Surrogate-model predictions

[ML-estimated HSE06 hybrid DFT] hafnon (HfSiO4), interstitial Co paired with a substitutional C impurity at the Si site: association energy (isolated defects minus complex) for neutral pair from neutral constituents = 1.65 eV
[ML-estimated HSE06 hybrid DFT] diamond-cubic Ge (Fd-3m), Bi on Ge's site next to Te on Ge's site (remark: shallow levels aren't counted): (3+/+) thermodynamic transition level below the conduction band edge = 0.51 eV
[surrogate HSE06 hybrid DFT] polar orthorhombic HfO2 (#29), substitutional Y impurity at the Hf site paired with a substitutional Fe impurity at the Hf site: association energy (isolated defects minus complex) for Fe_Hf′ + Y_Hf′ → (Fe_Hf-Y_Hf)′′ = -0.07 eV
[surrogate r2SCAN meta-GGA] Si, Br_i diffusion, charge state +3: migration barrier = 1.96 eV
[estimated HSE06 hybrid DFT] 4H-SiC (#186), interstitial Si paired with interstitial Ni (remark: shallow levels aren't counted): (0/-) thermodynamic transition level above the valence band edge = 2.88 eV
[estimated HSE06 hybrid DFT] GaP, interstitial vanadium paired with a substitutional Na impurity at the Ga site: association energy (isolated defects minus complex) for Na_Ga′′ + vanadium_i^•• → (Na_Ga-vanadium_i)^× = 1.96 eV
[ML-estimated HSE06 hybrid DFT] zircon-type ZrSiO4, substitutional C impurity at the Zr site paired with a substitutional B impurity at the Zr site: association energy (isolated defects minus complex) for B_Zr^× + C_Zr^• → (B_Zr-C_Zr)^• = 1.37 eV
[estimated HSE06 hybrid DFT] cubic Y2O3 (#206), substitutional Sr impurity at the Y site paired with a substitutional Ge impurity at the Y site (remark: shallow levels aren't counted): (0/2-) thermodynamic transition level above the valence band edge = 3.94 eV
[ML-predicted HSE06 hybrid DFT] corundum (Al2O3), substitutional P impurity at the O site paired with a substitutional Ga impurity at the Al site: association energy (isolated defects minus complex) for Ga_Al^× + P_O^× → (Ga_Al-P_O)^× = 0.37 eV
[surrogate HSE06 hybrid DFT] h-BN, interstitial F paired with a N vacancy defect: association energy (isolated defects minus complex) for Fermi level at the valence band maximum = 1.51 eV
[surrogate HSE06 hybrid DFT] AlAs, substitutional Li impurity at the Al site paired with a substitutional Ge impurity at the Al site: association energy (isolated defects minus complex) for Ge_Al^• + Li_Al′′ → (Ge_Al-Li_Al)′ = 0.73 eV
[surrogate HSE06 hybrid DFT] GaN, interstitial Cu paired with a substitutional Y impurity at the Ga site (remark: shallow levels aren't counted): (2+/+) thermodynamic transition level above the valence band edge = 0.59 eV
[ML-predicted HSE06 hybrid DFT] InGaAs2 (P-4m2), Ba migration by the interstitial mechanism, ordered zinc-blende, charge +2: migration barrier = 1.27 eV
[surrogate HSE06 hybrid DFT] alpha-quartz SiO2, substitutional Lu impurity at the Si site paired with a substitutional Br impurity at the O site (remark: shallow levels aren't counted): (2+/+) thermodynamic transition level above the valence band edge = 0.61 eV
[ML-predicted HSE06 hybrid DFT] monoclinic ZrO2 (P21/c), Hf on Zr's site next to Zn on Zr's site (remark: shallow levels aren't counted): (+/0) thermodynamic transition level above the valence band edge = 0.54 eV
[surrogate HSE06 hybrid DFT] hexagonal La2O3 (P-3m1), S on O's site next to interstitial Cl: association energy (isolated defects minus complex) for Fermi level in the middle of the gap = 0.61 eV
[ML-HSE06 hybrid DFT] rutile TiO2, substitutional P impurity at the O site paired with a substitutional Mg impurity at the Ti site: association energy (isolated defects minus complex) for neutral pair from neutral constituents = 3.78 eV
[ML-estimated HSE06 hybrid DFT] C (Fd-3m), Sn on C's site next to vanadium (V, which isn't a vacancy) on C's site: association energy (isolated defects minus complex) for Fermi level at the conduction band minimum = 0.11 eV
[estimated HSE06 hybrid DFT] AlN, interstitial N paired with a substitutional P impurity at the Al site: association energy (isolated defects minus complex) for P_Al^•• + N_i^• → (P_Al-N_i)^••• = -1.16 eV
[ML-predicted HSE06 hybrid DFT] ZnO, substitutional La impurity at the Zn site paired with a substitutional Be impurity at the Zn site: association energy (isolated defects minus complex) for Fermi level at the conduction band minimum = 0.31 eV
[estimated HSE06 hybrid DFT] cubic BAs (#216), substitutional Ta impurity at the B site paired with a substitutional Ga impurity at the B site (remark: shallow levels aren't counted): (2+/+) thermodynamic transition level above the valence band edge = 0.67 eV
[ML-predicted HSE06 hybrid DFT] rutile SnO2, S_i diffusion, charge state 0: migration barrier = 0.75 eV
[surrogate HSE06 hybrid DFT] monoclinic Ga2O3, interstitial O paired with interstitial Mn: association energy (isolated defects minus complex) for Mn_i^• + O_i′′ → (Mn_i-O_i)′ = 1.59 eV
[surrogate r2SCAN meta-GGA] LaAlO3 (R-3c), Sn migration by the interstitial mechanism, rhombohedral, charge +4: migration barrier = 2.26 eV
[ML-HSE06 hybrid DFT] MgO, substitutional S impurity at the O site paired with a substitutional Lu impurity at the Mg site: association energy (isolated defects minus complex) for Lu_Mg^• + S_O^• → (Lu_Mg-S_O)^•• = -0.42 eV
[surrogate HSE06 hybrid DFT] ZnS (F-43m), vanadium migration by the interstitial mechanism, zinc-blende, charge +1: migration barrier = 0.98 eV
[estimated HSE06 hybrid DFT] ordered Hf0.5Zr0.5O2 (#7), substitutional Ti impurity at the Hf site paired with a substitutional Ta impurity at the Hf site, ordered alloy (remark: shallow levels aren't counted): (2+/+) thermodynamic transition level above the valence band edge = 0.41 eV
[estimated r2SCAN meta-GGA] ZnTe, vacancy-mediated Sn diffusion on the Zn sublattice, charge state 0: migration barrier = 1.51 eV
[estimated HSE06 hybrid DFT] beta-Si3N4, substitutional Zn impurity at the Si site paired with a substitutional Na impurity at the Si site (remark: shallow levels aren't counted): (2-/3-) thermodynamic transition level above the valence band edge = 2.27 eV
[ML-predicted HSE06 hybrid DFT] zinc-blende Si0.5Ge0.5 (#216), substitutional Zn impurity at the Si site paired with a substitutional Ga impurity at the Ge site, ordered alloy: association energy (isolated defects minus complex) for Ga_Ge′ + Zn_Si′ → (Ga_Ge-Zn_Si)′′ = -0.28 eV
[surrogate HSE06 hybrid DFT] Si2N2O (#36), interstitial Li paired with a substitutional Ca impurity at the Si site (remark: shallow levels aren't counted): (+/0) thermodynamic transition level below the conduction band edge = 5.68 eV
[ML-predicted HSE06 hybrid DFT] rutile GeO2 (#136), Ge vacancy defect paired with a substitutional S impurity at the O site (remark: shallow levels aren't counted): (4+/3+) thermodynamic transition level above the valence band edge = 0.68 eV